README: all listed values are machine-learned estimates of what the stated method would give and should not be cited as calculations or measurements. Some random noise has been added.

With estimated HSE06, the E_b (positive means attraction) for neutral pair from neutral constituents for an interstitial Sc atom neighboring vanadium at the Ca position in fluorite CaF₂ is 0.96 eV.
Going by estimated HSE06, the Eb (positive = bound) for neutral pair from neutral constituents for a Fe_{Si}-Bi_{Si} pair in zircon (ZrSiO4) should be 4.6 eV.
The estimated HSE06 number for the binding energy (positive if they attract) (between neutral defects) of interstitial Mo next to interstitial Pt in anatase TiO2 (I41/amd) is about 0.46 eV.
System: the Li<sub>i</sub>-C<sub>O</sub> associate in θ-aluminium oxide; functional: estimated HSE06; binding energy (positive if they attract) (between neutral defects): about 3.04 eV.
Estimated HSE06 predicts the association energy (> 0 is attractive) for neutral defects for the complex formed by the cobalt interstitial and a copper atom occupying a titanium lattice site in rutile titanium dioxide (P42/mnm, no. 136) to be 4.1 eV.
The short answer is that the estimated HSE06 binding energy (positive if they attract) (between neutral defects) for N on F's site next to Sr on Ca's site in CaF2 (Fm-3m) is about 0.43 eV.
For a system consisting of a Ta–W defect pair (Ta_i–W_i) in zircon-type hafnium(IV) silicate, the estimated HSE06 binding energy (neutral defects, positive if bound) is about 1.47 eV.
Based on estimated HSE06, the pair binding energy (positive if bound) for neutral pair from neutral constituents for the Ti–W complex (Ti(i)–W(i)) in 2H-WS2 (P63/mmc) is estimated at 1.2 eV.
In estimated HSE06, the association energy for neutral defects (energy cost of separating the pair) associated with interstitial Li next to interstitial Ni in 2H-WSe2 (P63/mmc) is 0.9 eV.
The estimated HSE06 number for the pairing energy for neutral pair from neutral constituents (positive if bound) of Au on W's site next to Si on W's site in 2H-WSe2 (P63/mmc) is 0.8 eV.
The estimated HSE06 data give the E_b for neutral defects (> 0 is attractive) for F on N's site next to interstitial Ti in wurtzite GaN (P63mc) as about 0.9 eV.
The estimated HSE06 functional places the binding energy (positive if they attract) (between neutral defects) for the (Cu_{i}–C_{O}) defect complex in monoclinic HfO2 at 4.2 eV.
The binding energy (positive if they attract) (between neutral defects) obtained with estimated HSE06 for titanium on the gallium site paired with a chromium interstitial in CuAu-I ordered InGaAs2 (an ordered alloy) is about 1.11 eV.
Estimated HSE06 predicts the pair binding energy for neutral defects (> 0 is attractive) for a molybdenum interstitial defect paired with hafnium-site cobalt in ferroelectric orthorhombic hafnium oxide to be 7.3 eV.
Note that the estimated HSE06 pairing energy for neutral defects (isolated defects minus complex) for the $\mathrm{Co_{i}}$–$\mathrm{Ag_{Hf}}$ center in HfO$_2$ (hafnia) (Pca2$_1$, orthorhombic) is about 5.4 eV.
The estimated HSE06 result for the binding energy Eb for neutral defects (positive = bound) of Si on O's site next to interstitial vanadium in anatase TiO2 (I41/amd) is 0.6 eV.
We report the estimated HSE06 binding energy (positive if they attract) (between neutral defects) for the Mo interstitial next to a C-for-Y substitution in cubic yttrium oxide as 5.12 eV.
For a defect pair of substitutional tantalum on the silicon site and substitutional calcium on the nitrogen site in sinoite (disilicon dinitride oxide), estimated HSE06 gives the E_bind (positive = bound) for neutral pair from neutral constituents as 4.08 eV.
